Sb₂Te₂Se(0001) [R3̄m]/InI(010) [Cmcm] heterostructure; ML-r2SCAN+rVV10 with HSE06 band edges; valence offset (film less substrate) -0.06 eV
Bi₂CoMoTi₄ [P1̄, no. 2]; ML-r²SCAN; estimated band gap 0.00 eV
AsLaMnO [P2₁, no. 4]; ML-HSE; estimated band gap 1.72 eV
Ga₃In₄N₁₀Sc₃ [P6₃mc, no. 186]; ML-r²SCAN; electronic permittivity by r2SCAN 7.12
DyFeS3 [Pnma], (101) surface, from the bulk band edges; ML-HSE (remark: 4f levels left out); ionization potential 6.37 eV
amorphous SiO₂/HfO₂ with a mixed-oxide dipole layer (50% Ac, 50% Rb, 3.6×10¹⁴ cations/cm²); ML-r²SCAN (remark: a learned potential made the glass; this method failed a lab check; the HfO2 is largely crystalline); threshold shift -1.340 V
As₁₅Fe₃Sc₃₅Sn₇ [C2/m, no. 12]; ML-r²SCAN; estimated band gap 0.00 eV
Cl₃H₂Na [P2₁/m, no. 11]; ML-r2SCAN+rVV10; shear modulus 5.7 GPa